Estimated by a model fitted to DFT

Nb (110)–Si-terminated RuSi (111) interface by ML-estimated r2SCAN+rVV10 (remark: this method has passed no lab check, and failed one on pairs that react) -> work of separation 4.05 J/m²
P-3m1 Co2AlSi2(11-20) on Fm-3m SrF2(110) by ML-estimated r2SCAN+rVV10 (remark: this method failed a lab check: work of separation) -> work of separation 0.56 J/m²
F-43m ZnTe (100) on I-42d MgSiAs2 (101) by ML-estimated r2SCAN+rVV10 -> work of separation 1.06 J/m²
Fm-3m Rh (111) on Fm-3m Au (110) by ML-estimated r2SCAN+rVV10 -> work of separation 2.93 J/m²
Pm-3m PdCu3 (110) on Pm-3m VTc (111) by ML-estimated r2SCAN+rVV10 -> work of separation 4.37 J/m²
I4/mcm Nb5Si3 (110) on Pbcn Mo2C (111) by ML-estimated r2SCAN+rVV10 -> work of separation 4.37 J/m²
Pm-3m YZn (100) on P-3m1 BaMg2Sb2 (0001) by ML-estimated r2SCAN+rVV10 (remark: this method failed a lab check: work of separation) -> work of separation 1.46 J/m²
Fm-3m TaN (100) on P63/mmc PtSb (10-10) by ML-estimated r2SCAN+rVV10 -> work of separation 1.33 J/m²